Compound & Space group & Case & Theory & Remark & Result \\
\hline
Ag2Fe2NpO6 & C2/m, No. 12 & - & ML-r²SCAN+U & - & predicted band-gap energy 1.10 eV \\
amorphous (HfO2)0.936(B2O3)0.064 & - & - & ML-r²SCAN+rVV10 & a learned potential made the glass & density 8.86 g/cm3 \\
Sb8Se3S9 & P-1, No. 2 & - & ML-r2SCAN & - & electronic contribution to the dielectric constant from r2SCAN 11.8 \\
NbZn3 on InAs(001) & - & - & ML-r2SCAN & - & interface energy 0.85 J/m2 \\
amorphous Hf0.48Sr0.34La0.18O0.737N0.556 & - & - & ML-r²SCAN+rVV10 & a learned potential made the glass & Young's modulus (Y) 86 GPa \\
LaYCu2O2Se2 & P4mm, No. 99 & neutral point defect V_{Se}, selenium chemical potential at its upper limit & ML-r2SCAN & - & formation enthalpy 2.76 eV \\
amorphous Si0.81Y0.19O1.457N0.298 & - & - & ML-r2SCAN & a learned potential made the glass & per-atom formation energy -2.70 eV per atom \\
Ga0.125In0.875P/Al0.6875In0.3125P interface, strained to GaAs (110) & - & - & ML-HSE06 + SOC & this method failed a lab check & Ec(In0.3125Al0.6875P) - Ec(In0.875Ga0.125P) 0.17 eV \\
AlVFe4Si5B4 & R-3m, No. 166 & - & ML-r2SCAN & - & incompressibility 212 GPa \\
La2Zn14Co10NiPd3 & P4/mmm & - & ML-r2SCAN & - & predicted band-gap energy 0.00 eV \\
amorphous silicon magnesium aluminum oxide (Si0.54Mg0.35Al0.11O1.595) & - & - & ML-r2SCAN & a learned potential made the glass & predicted electronic gap counting tail states 4.32 eV \\
CsZnInF6 & P-31c & - & ML-r2SCAN & without LO-TO splitting & ω_max(Γ) 497 cm-1 \\